{"compound": "monolayer MoTe2 on Pt(111)", "method": "ML-r2SCAN+rVV10", "work per unit area to rigidly separate the interface [J/m^2]": 1.41}